{"compound": "Ni2B(211)/YTaO4(001) stack", "method": "ML-r²SCAN+rVV10 with HSE06 band edges", "remark": "this method failed a lab check", "Schottky barrier Φ_n [eV]": 1.49}
{"compound": "a-Si25.3Sc5.5Ti3.4O65.8", "method": "ML-r2SCAN", "remark": "a learned potential made the glass", "ΔE_f [eV atom⁻¹]": -3.03}
{"compound": "Co3Ga3CrHO12", "space_group": "P-1, #2", "method": "ML-r²SCAN+U", "electron effective mass m* [mₑ]": 9.4}
{"compound": "HgTe2", "space_group": "Pnnm, #58", "method": "ML-PBEsol", "formation enthalpy [eV atom⁻¹]": 0.00}
{"compound": "TbNaSe2(01-18) surface", "space_group": "R-3m, #166", "method": "ML-r²SCAN+rVV10", "remark": "4f levels left out", "ionization energy [eV]": 5.28}
{"compound": "Ag2Ga4Sc3", "space_group": "R3m, #160", "method": "ML-r²SCAN, quasi-harmonic to first order", "mean linear thermal expansion coefficient at 300 K from r2SCAN [10⁻⁶/K]": 14.5}
{"compound": "SrTiUO5", "space_group": "C2/c", "method": "ML-HSE06", "estimated band gap [eV]": 2.58}
{"compound": "4H-SiC covered by a-Ta0.9Ho0.1O2.4", "method": "ML-r²SCAN with hybrid band edges", "remark": "a learned potential made the glass; this method failed a lab check; 4f levels left out", "ΔE_c (Ta0.9Ho0.1O2.4 minus 4H-SiC) [eV]": 0.34}